Machine-learning estimates for real and hypothetical materials.

According to ML-r2SCAN, orthorhombic La3Rh5 (#65) has an absorption cross section per unit volume of a small sphere in water from 700 to 1350 nm of 4.09 μm²/μm³.
According to ML-r2SCAN, ScCu8Sb4 (R-3m) has an absorption cross section per unit volume of a small sphere in water from 700 to 1350 nm of 3.58 μm²/μm³.
At the ML-r2SCAN level, cubic ZnNiAl2 (#225) shows an absorption cross section per unit volume of a small sphere in water from 700 to 1350 nm of 3.94 μm²/μm³.
At the ML-r2SCAN level, orthorhombic Nb2RhIr5 (#55) shows an absorption cross section per unit volume of a small sphere in water from 700 to 1350 nm of 2.90 μm²/μm³.
According to ML-r2SCAN, monoclinic La2RhGa3 (#9) has an absorption cross section per unit volume of a small sphere in water from 700 to 1350 nm of 5.16 μm²/μm³.
At the ML-r2SCAN level, hexagonal Sc4GeN2S (#187) shows an absorption cross section per unit volume of a small sphere in water from 700 to 1350 nm of 6.95 μm²/μm³.
At the ML-r2SCAN level, Sr6TaSi7Ru7C3 (P3m1) shows an absorption cross section per unit volume of a small sphere in water from 700 to 1350 nm of 6.91 μm²/μm³.
At the ML-r2SCAN level, tetragonal Ca2GaZn3Al4 (#115) shows an absorption cross section per unit volume of a small sphere in water from 700 to 1350 nm of 6.28 μm²/μm³.
According to ML-r2SCAN, tetragonal LaSAu4 (#123) has an absorption cross section per unit volume of a small sphere in water from 700 to 1350 nm of 7.12 μm²/μm³.
At the ML-r2SCAN level, trigonal Mo8Si2C3N3 (#164) shows an absorption cross section per unit volume of a small sphere in water from 700 to 1350 nm of 3.73 μm²/μm³.
At the ML-r2SCAN level, ScPd15Cu4 (P4/mmm) shows an absorption cross section per unit volume of a small sphere in water from 700 to 1350 nm of 4.00 μm²/μm³.
At the ML-r2SCAN level, MgIrPdPt (F-43m) shows an absorption cross section per unit volume of a small sphere in water from 700 to 1350 nm of 3.16 μm²/μm³.
According to ML-r2SCAN, cubic Rh2LaGe (#225) has an absorption cross section per unit volume of a small sphere in water from 700 to 1350 nm of 5.42 μm²/μm³.
At the ML-r2SCAN level, Ta6VMo5 (Immm) shows an absorption cross section per unit volume of a small sphere in water from 700 to 1350 nm of 4.24 μm²/μm³.
According to ML-r2SCAN, tetragonal HfRhCu2 (#139) has an absorption cross section per unit volume of a small sphere in water from 700 to 1350 nm of 5.09 μm²/μm³.
According to ML-r2SCAN, tetragonal Ti4Rh4Ir (#139) has an absorption cross section per unit volume of a small sphere in water from 700 to 1350 nm of 3.48 μm²/μm³.